These calculated values have been blurred a little, so none is exact

θ-Al2O3 (C2/m), Hf_Al-Si_Al pair by approximate HSE06 => transition level above valence band (+2/0) 4.62 eV
Ru, interstitially diffusing F, hcp by approximate r2SCAN => migration barrier (along [0 0 1]) 0.27 eV
beta-Si3N4 (P63/m), B_Si substitutional defect in the first coordination shell of the Ti-on-Si substitution by approximate HSE06 => binding energy of the complex formed via B_Si(0) + Ti_Si(0) → B_Si–Ti_Si(0) 0.32 eV
3C-SiC, vacancy of C next to a vacancy of Si by approximate HSE06 => transition level above valence band (+1/0) 1.04 eV
HfZrO4 (Pc), complex of a vacant O site and a H_i interstitial, an ordered alloy by approximate HSE06 => -1/-2 charge-state transition energy above the VBM 4.82 eV
GeO2, Ta substituting Ge and migrating via a Ge vacancy in charge state -3, rutile by approximate HSE06 => migration barrier (along [0 0 1]) 4.42 eV
TiO2 (P42/mnm), F_O bound to a nearest-neighbour O vacancy [+3], rutile by approximate r2SCAN (remark: The guest and the vacancy have formal charges of one sign, so they may repel, and be kept together only by the definition) => long-range migration barrier (in all three dimensions) 1.28 eV
hexagonal La2O3 (P-3m1), Al_La substitutional defect adjacent to the F-on-O substitution by approximate HSE06 => stabilization energy of the pair in Al_La(0) + F_O(+1) → Al_La–F_O(+1) 0.29 eV
zinc-blende GaAs, C_As-V_As complex by approximate HSE06 (remark: v_As can rearrange into a lower defect) => stabilization energy of the pair in C_As(-1) + v_As(-1) → C_As–v_As(-2) 0.06 eV
HfO2 (Pca21), diffusing P interstitials carrying total charge -1, polar orthorhombic by approximate r2SCAN => migration enthalpy (along [1 0 0]) 0.59 eV
rhombohedral YOF, Au in interstitial configuration in the +1 charge state by approximate HSE06 => migration barrier (within the (0 0 1) plane) 1.22 eV
wurtzite AlN, nearest-neighbour pair of Ca occupying one Al site and substitutional Zr on the Al site by approximate HSE06 => thermodynamic charge transition level (+1/0) from the valence band 0.65 eV
germanium, As atom occupying a Ge site paired with a N_Ge substitution by approximate HSE06 => energy gain upon As_Ge(+1) + N_Ge(-1) → As_Ge–N_Ge(0) 1.14 eV
β-Ga2O3, H_i defect as a nearest neighbour of substitutional Mg on the Ga site by approximate HSE06 => fixed-charge binding energy (q = 0) 0.59 eV
alpha-quartz SiO2, complex of Hf substituting for Si and interstitial Na by approximate HSE06 => binding energy for Hf_Si(0) + Na_i(+1) → Hf_Si–Na_i(+1) 0.54 eV
zinc-blende GaP, 1NN complex of Si at a site normally held by Ga with Te at a site normally held by P by approximate HSE06 => transition level above valence band (+2/0) 1.41 eV
bixbyite Y2O3, interstitial O adjacent to the Zr-on-Y substitution by approximate HSE06 => transition level above valence band (-1/-2) 5.51 eV
rutile SnO2, F-on-O substitution with F occupying one O site as its nearest neighbour by approximate HSE06 => binding energy in the neutral charge state 0.03 eV
Si-I, Te in place of one Si atom beside Se substituting for Si by approximate HSE06 => binding energy (positive if they attract) (Fermi level at the valence band's top) 0.31 eV
wurtzite GaN (P63mc), Al on Ga's site next to P on N's site by approximate HSE06 => binding energy (positive if they attract) (between neutral defects) -0.48 eV
zinc-blende ZnS, 1NN complex of the V_Zn defect with the S vacancy by approximate HSE06 => 0/-2 charge-state transition energy above the VBM 3.02 eV
ZnSe (F-43m), interstitial Pd atom carrying total charge 0, zinc-blende by approximate r2SCAN (remark: The lowest form's or the saddle's largest moves, in the smaller cell and then in HSE06, add up to over 0.8 Å, so HSE06's value is less sure) => migration barrier (in all three dimensions) 0.35 eV
C (Fd-3m), sulfur at a carbon site paired with tin replacing a carbon atom by approximate HSE06 (remark: S_C–Sn_C(-1) has rearranged away from the named sites; the host may rearrange around S_C–Sn_C(-1); S_C–Sn_C(-1) may not be converged) => binding energy (positive if they attract) (S_C(-1) + Sn_C(0) → S_C–Sn_C(-1)) 1.63 eV
InGaZnO4 (P2/m), migration of interstitial As, ordered crystalline, charge +3 by approximate HSE06 => migration barrier (along [0 1 0]) 1.48 eV